Estimates for ideal, clean interfaces

- trigonal Ta2C(0001) on rhombohedral MoS2(0001): ML-predicted r2SCAN+rVV10 (remark: this method failed a lab check: work of separation) ideal work of separation 2.27 J m⁻²
- Pbca ZnAs(010) on P-43m Cu3VSe4(110): ML-predicted r2SCAN+rVV10 ideal work of separation 0.86 J m⁻²
- B2 ThTe(110) on tetragonal Ni3P(110): ML-predicted r2SCAN+rVV10 ideal work of separation 2.43 J m⁻²
- antiferroelectric PbZrO3(001) on cubic perovskite RbGeI3(100): ML-predicted r2SCAN+rVV10 ideal work of separation 0.6 J m⁻²
- P63/mmc C(0001) on Pa-3 CuS2(100): ML-predicted r2SCAN+rVV10 ideal work of separation 0.3 J m⁻²
- CsCl-type TbMg(111) on W5Si3-type V5Si3(110): ML-predicted r2SCAN+rVV10 ideal work of separation 2.93 J m⁻²
- cubic LaMg2(110) on CsCl-type VTc(110): ML-predicted r2SCAN+rVV10 ideal work of separation 3.02 J m⁻²
- AlF3(11−20) with a Ru(0001) overlayer: ML-predicted r2SCAN+rVV10 (remark: this method failed a lab check: a work of adhesion's change between two substrates) ideal work of separation 0.36 J m⁻²
- Im-3m Ta(100) on Pnma BiF3(010): ML-predicted r2SCAN+rVV10 (remark: this method failed a lab check: work of separation) ideal work of separation 2.33 J m⁻²
- cubic HoTl(100) on tetragonal ZnGa2Se4(100): ML-predicted r2SCAN+rVV10 (remark: this method failed a lab check: work of separation) ideal work of separation 2.13 J m⁻²
- hexagonal SrPd5(10-10) on hexagonal PrBr3(10-10): ML-predicted r2SCAN+rVV10 (remark: this method failed a lab check: work of separation) ideal work of separation 0.67 J m⁻²
- monoclinic BiVO4(11-1) on orthorhombic RuSb2(010): ML-predicted r2SCAN+rVV10 ideal work of separation 0.44 J m⁻²
- orthorhombic K2PtS2(011) on t-HfO2(001): ML-predicted r2SCAN+rVV10 ideal work of separation 0.48 J m⁻²
- orthorhombic RuSb2(110) on chalcopyrite AgInTe2(110): ML-predicted r2SCAN+rVV10 ideal work of separation 0.6 J m⁻²
- face-centered cubic Au(100) on SiC(100) [F-43m]: ML-predicted r2SCAN+rVV10 (remark: this method failed a lab check: work of separation) ideal work of separation 3.5 J m⁻²
- B2 NdHg(111) on orthorhombic PbO(100): ML-predicted r2SCAN+rVV10 (remark: this method failed a lab check: work of separation) ideal work of separation 0.89 J m⁻²